Estimated by a model fitted to DFT

## baddeleyite-type HfO₂, S_O–Cᵢ pair
ML-predicted HSE06 results
binding energy of the complex (positive means attraction) for S_O⁰ + Cᵢ²⁻ ⇌ (S_O–Cᵢ)²⁻: 0.68 eV

## beta-Ga2O3 (space group C2/m), In on Ga's site next to Li on Ga's site
ML-estimated HSE06 results
binding energy of the complex (positive means attraction) for Fermi energy at the conduction band edge: 0.04 eV

## Si, Au_Si–Pd_Si pair
estimated HSE06 results
binding energy of the complex (positive means attraction) for Au_Si⁻ + Pd_Si⁰ ⇌ (Au_Si–Pd_Si)⁻: 1.59 eV